# Estimates from a network trained on simulations for materials that may not exist (not calculations)

With ML-r²SCAN, we obtain for amorphous Co0.58B0.25Si0.17 (remark: a learned potential made the glass) a formation energy of -0.11 eV/atom.
With ML-r²SCAN+rVV10, we obtain for amorphous Si0.64Mg0.26Na0.1O1.59 (remark: a learned potential made the glass) a formation energy of -2.93 eV/atom.
With ML-r²SCAN+rVV10, we obtain for amorphous B-N-Si (30 at.% N and 18 at.% Si, balance B, density 2.249 g/cm³) (remark: a learned potential made the glass) a formation energy of -0.37 eV/atom.
With ML-r²SCAN+rVV10, we obtain for amorphous Sn0.61Al0.18Ga0.12In0.09O1.8 (remark: a learned potential made the glass) a formation energy of -2.00 eV/atom.
Calculations on amorphous Si0.37Ge0.33S0.3 with ML-r²SCAN+rVV10 (remark: a learned potential made the glass) yield a formation energy of -0.11 eV/atom.
Calculations on amorphous Zr0.73Si0.24Nb0.03O2.02 with ML-r²SCAN+rVV10 (remark: a learned potential made the glass) yield a formation energy of -3.45 eV/atom.
Calculations on amorphous Hf0.54La0.25Al0.21O1.77 with ML-r²SCAN+rVV10 (remark: a learned potential made the glass) yield a formation energy of -3.67 eV/atom.
Calculations on amorphous Co0.64H0.36 (density 2.168 g/cm³) with ML-r²SCAN+rVV10 (remark: a learned potential made the glass) yield a formation energy of 0.24 eV/atom.
Calculations on amorphous Ga0.54H0.46 (density 2.555 g/cm³) with ML-r²SCAN+rVV10 (remark: a learned potential made the glass) yield a formation energy of 0.22 eV/atom.
With ML-r²SCAN, we obtain for amorphous Co53B42W5 (remark: a learned potential made the glass) a formation energy of -0.03 eV/atom.
Calculations on amorphous Si0.68Na0.17Hf0.08Ta0.07O1.78 with ML-r²SCAN+rVV10 (remark: a learned potential made the glass) yield a formation energy of -2.97 eV/atom.
With ML-r²SCAN, we obtain for amorphous Fe0.72Co0.14Y0.14 (remark: a learned potential made the glass) a formation energy of 0.09 eV/atom.
Calculations on amorphous W0.55Si0.24Ta0.21O2.66 with ML-r²SCAN+rVV10 (remark: a learned potential made the glass) yield a formation energy of -2.51 eV/atom.
Calculations on amorphous Te0.42Se0.36Sb0.22 with ML-r²SCAN+rVV10 (remark: a learned potential made the glass) yield a formation energy of -0.02 eV/atom.
With ML-r²SCAN+rVV10, we obtain for amorphous Hf56La27W17 oxide (remark: a learned potential made the glass) a formation energy of -3.45 eV/atom.
Calculations on amorphous Hf0.67Sc0.33O1.83 with ML-r²SCAN+rVV10 (remark: a learned potential made the glass) yield a formation energy of -3.77 eV/atom.
With ML-r²SCAN+rVV10, we obtain for amorphous Te0.54Ga0.23Se0.16Ge0.07 (remark: a learned potential made the glass) a formation energy of -0.21 eV/atom.
With ML-r²SCAN+rVV10, we obtain for amorphous Mg49Fe29Nb22 oxide (remark: a learned potential made the glass) a formation energy of -2.71 eV/atom.
With ML-r²SCAN+rVV10, we obtain for amorphous B oxynitride with 16% N (remark: a learned potential made the glass) a formation energy of -2.25 eV/atom.
With ML-r²SCAN+rVV10, we obtain for amorphous SiN (atomic ratio Si:N = 90:10, density 2.580 g/cm³) (remark: a learned potential made the glass) a formation energy of 0.09 eV/atom.
Calculations on amorphous Si80B20 oxynitride with 55% N with ML-r²SCAN+rVV10 (remark: a learned potential made the glass) yield a formation energy of -1.76 eV/atom.
With ML-r²SCAN+rVV10, we obtain for amorphous O52Si25Ti16Al7 at 2.153 g/cm³ (remark: a learned potential made the glass) a formation energy of -2.75 eV/atom.
Calculations on amorphous Bi0.51Y0.49Ox with ML-r²SCAN+rVV10 (remark: a learned potential made the glass) yield a formation energy of -2.55 eV/atom.
With ML-r²SCAN+rVV10, we obtain for amorphous Hf0.66Mg0.17Si0.17O1.83 (remark: a learned potential made the glass) a formation energy of -3.50 eV/atom.